Rough figures, taken from calculations and perturbed at random.

Here the segregation energy (from the interior of Si) for C replacing Ge or Si at the interface between Ge and the Si(001) substrate (0.84×10¹⁴ per cm²) is given by approximate r2SCAN meta-GGA as about -0.03 eV.
Next is P-3m1 HfSe2(0001) on R-3m RbNdS2(10-14) (remark: 4f levels left out), where approximate r²SCAN+rVV10 with HSE06 band edges puts the valence offset (film less substrate) at about -0.1 eV.
The predicted transition level above valence band (-1/-2) for the vacancy-F pair (Vac(Si)–F(i)) in 4H-silicon carbide (remark: v_Si–F_i can rearrange into a lower defect), using approximate r2SCAN meta-GGA, is 2.03 eV.
Next is 1L-HfSe2/1L-MoSi2N4, where approximate r²SCAN+rVV10 with HSE06 band edges puts the electron barrier from the lower sheet into the upper at about -1.14 eV.
Estimated electron barrier from the lower sheet into the upper for 1L-HfNCl/1L-GaGeTe (approximate r²SCAN+rVV10 with HSE06 band edges): about -0.57 eV.
In this work, the transition level above valence band (+4/+2) for the N-Y pair (N(O)–Y(Hf)) in hafnium oxide (HfO2) (Pca21, #29) (remark: N_O–Y_Hf(+4) has rearranged away from the named sites; N_O–Y_Hf(+4) may not be converged) at the approximate r2SCAN meta-GGA level is 0.14 eV.
Approximate r2SCAN meta-GGA binding energy (positive if they attract) (Hf_Ga(+1) + Sn_Ga(+1) → Hf_Ga–Sn_Ga(+2)) for the Hf-Sn pair (Hf(Ga)–Sn(Ga)) in β-gallium oxide (C2/m, #12): -0.37 eV.
Approximate HSE06 + spin-orbit coupling | the interface of ZnxMg1−xSe (x = 0.1875) with MgS on a (001) GaAs substrate | hole barrier from the first layer into the second | about 1.08 eV
Approximate HSE06 + spin-orbit coupling hole barrier from the first layer into the second for Zn0.8125Mg0.1875Se/ZnSe on GaAs(001): -0.24 eV.
Using approximate r2SCAN meta-GGA, we find that the binding energy (positive if they attract) (N_O(+3) + Ti_Hf(0) → N_O–Ti_Hf(+3)) for N on O's site next to Ti on Hf's site in monoclinic HfO2 (P21/c) (remark: the host may rearrange around N_O(+3)) is 0.7 eV.
